Estimated by a model fitted to DFT

| Crystal | Theory | Remark | Work of separation [J/m²] |
|---|---|---|---|
| P63mc Ru7B3(0001) on Pnnm Zr2Se(010) | ML-r2SCAN+rVV10 | - | 4.37 |
| orthorhombic Bi2GeO5(100) grown on cubic TlCl(100) | ML-r2SCAN+rVV10 | - | 0.31 |
| tetragonal Gd2BiO2(001) grown on cubic YbIn(100) | ML-r2SCAN+rVV10 | - | 2.63 |
| hexagonal CrSb(10-10) grown on tetragonal MnAl(001) | ML-r2SCAN+rVV10 | - | 2.6 |
| hexagonal Pm(0001) grown on cubic TmTl(110) | ML-r2SCAN+rVV10 | - | 2.07 |
| tetragonal MoO2(101) grown on tetragonal ZnF2(101) | ML-r2SCAN+rVV10 | this method failed a lab check: work of separation | 2.46 |
| Ru(0001) on Ni2B(112) (CuAl2 structure) | ML-r2SCAN+rVV10 | this method has passed no lab check, and failed one on pairs that react | 4.72 |
| CoAl(110) on CaWO4(112) (scheelite structure) | ML-r2SCAN+rVV10 | this method failed a lab check: a work of adhesion's change between two substrates | 0.78 |
| Cmcm BaPd(010) on F-43m BN(110) | ML-r2SCAN+rVV10 | this method failed a lab check: work of separation | 0.96 |
| hexagonal Co(10-11) grown on cubic PdSb2(100) | ML-r2SCAN+rVV10 | - | 2.25 |
| cubic Rh(110) grown on cubic Pt(100) | ML-r2SCAN+rVV10 | - | 4.26 |
| hexagonal Tb(0001) grown on cubic Yb(100) | ML-r2SCAN+rVV10 | - | 1.67 |
| tetragonal TaO2(101) grown on hexagonal NbN(10-10) | ML-r2SCAN+rVV10 | - | 2.64 |
| rhombohedral RbHoO2(10-14) grown on trigonal SiO2(10-11) | ML-r2SCAN+rVV10 | - | 1.79 |
| tetragonal IrO2(110) grown on cubic NbC(100) | ML-r2SCAN+rVV10 | - | 2.55 |
| Sr(111) on KTaO3(110) | ML-r2SCAN+rVV10 | this method failed a lab check: a work of adhesion's change between two substrates | 1.15 |
| hexagonal LaCu2(10-11) grown on tetragonal SrAu2O4(100) | ML-r2SCAN+rVV10 | this method failed a lab check: work of separation | 4.17 |
| I-42d CuInS2(101) on R-3 ZnSnF6(01-12) | ML-r2SCAN+rVV10 | - | 0.55 |
| hexagonal LaZn5(10-10) grown on hexagonal Ti2AlN(0001) | ML-r2SCAN+rVV10 | - | 3.65 |
| cubic ZrB12(100) grown on tetragonal Ir3Si(001) | ML-r2SCAN+rVV10 | - | 5.27 |
| Mo(110) on K-terminated KMgF3(001) | ML-r2SCAN+rVV10 | this method failed a lab check: a work of adhesion's change between two substrates | 0.34 |
| Pt(111) on Ta2Si(101) (CuAl2 structure) | ML-r2SCAN+rVV10 | this method has passed no lab check, and failed one on pairs that react | 5.17 |
| I-42d MgGeP2(100) on Pnnm FeAs2(001) | ML-r2SCAN+rVV10 | - | 1.72 |
| cubic ZrRh3(100) grown on tetragonal RbAgO(110) | ML-r2SCAN+rVV10 | this method failed a lab check: work of separation | 1.49 |
| tetragonal InGaAs2(100) [zincblende (110)] grown on orthorhombic LaYO3(100) | ML-r2SCAN+rVV10 | - | 1.41 |
| cubic SrPd2(100) grown on tetragonal SrGa4(101) | ML-r2SCAN+rVV10 | - | 2.44 |
| cubic Ir3Ge7(100) grown on tetragonal Cu2CdGeTe4(001) | ML-r2SCAN+rVV10 | this method failed a lab check: work of separation | 1.16 |
| hexagonal MoC(11-20) grown on trigonal GaAsO4(0001) | ML-r2SCAN+rVV10 | this method failed a lab check: work of separation | 2.33 |
| W(100) (Im-3m) grown on cubic TbMg(100) | ML-r2SCAN+rVV10 | - | 3.49 |
| cubic MnSe(100) grown on tetragonal WO3(001) | ML-r2SCAN+rVV10 | - | 0.64 |
| Fm-3m LaSe(100) on I4/mmm NbPd3(001) | ML-r2SCAN+rVV10 | - | 2.12 |
| hexagonal Zr(10-11) grown on monoclinic MgV2O6(001) | ML-r2SCAN+rVV10 | this method failed a lab check: work of separation | 3.5 |